# Surrogate-model predictions for possibly hypothetical materials

As$_{2}$S$_{2}$Zn$_{3}$ (C222) (temperature: 300 K) was studied in ML-r2SCAN+rVV10, where its lattice thermal conductivity in 100 nm grains equals 3.36 W/(m K).
Cu2B2Se3S (C2) (at 300 K) was studied in ML-r2SCAN meta-GGA, where its lattice thermal conductivity in 100 nm grains equals 3.33 W/(m K).
Within ML-r2SCAN meta-GGA, double perovskite Ba$_{2}$O$_{6}$SbSc (temperature: 300 K) is found to have a lattice thermal conductivity in 100 nm grains of 5.4 W/(m K).
Within ML-r2SCAN+rVV10, CaV4BAuS10 (P-1) (at 300 K) is found to have a lattice thermal conductivity in 100 nm grains of 1.24 W/(m K).